# Output of a DFT surrogate for known or invented materials

According to ML-r²SCAN+rVV10, a-Sb₀.₀₅Se₀.₉S₀.₀₅ (remark: a learned potential made the glass) has a Young's modulus (Y) of 12.1 GPa.

At the ML-r²SCAN+rVV10 level, Sc₀.₈₅Ag₀.₁₅ amorphous alloy (2.821 g/cc) (remark: a learned potential made the glass) shows a Young's modulus (Y) of 82 GPa.

According to ML-r²SCAN+rVV10, a-Sb₀.₂₆Se₀.₄₂S₀.₃₂ (remark: a learned potential made the glass) has a Young's modulus (Y) of 17.7 GPa.

According to ML-r²SCAN+rVV10, amorphous Hf53Al37Ti10 oxide (remark: a learned potential made the glass) has a Young's modulus (Y) of 151 GPa.

At the ML-r²SCAN+rVV10 level, a-Si₀.₅₇Sb₀.₁₆Se₀.₂₇ (remark: a learned potential made the glass) shows a Young's modulus (Y) of 50.1 GPa.

At the ML-r²SCAN+rVV10 level, a-Zn₀.₆₅Ga₀.₁₄In₀.₁₂Sn₀.₀₉O₁.₂₂ (remark: a learned potential made the glass) shows a Young's modulus (Y) of 102 GPa.

According to ML-r²SCAN+rVV10, a-Ge₀.₃₄Si₀.₁₁Se₀.₃₅S₀.₂ (remark: a learned potential made the glass) has a Young's modulus (Y) of 24.8 GPa.

At the ML-r²SCAN+rVV10 level, a-In₀.₀₄Ge₀.₂₃Sb₀.₇₃ (remark: a learned potential made the glass) shows a Young's modulus (Y) of 38.6 GPa.

According to ML-r²SCAN+rVV10, a-Si₀.₅₅Nb₀.₂₇Al₀.₁₈O₂.₀₄₅ (remark: a learned potential made the glass) has a Young's modulus (Y) of 64 GPa.

According to ML-r²SCAN+rVV10, a-Ge₀.₁₁Te₀.₁₃S₀.₇₆ (remark: a learned potential made the glass) has a Young's modulus (Y) of 12.5 GPa.

According to ML-r²SCAN+rVV10, a-Ge₀.₅₃Te₀.₂₂S₀.₂₅ (remark: a learned potential made the glass) has a Young's modulus (Y) of 35.0 GPa.

According to ML-r²SCAN+rVV10, a-Zn₀.₅₄Ti₀.₄₆O₁.₄₆ (remark: a learned potential made the glass) has a Young's modulus (Y) of 105 GPa.